Machine-learning estimates, not calculations

diamond cubic Si in Fd-3m, vanadium (V, which isn't a vacancy) on Si's site next to interstitial F
functional: estimated HSE06
remark: shallow levels aren't counted
(0/-1) charge transition level below the CBM: 0.05 eV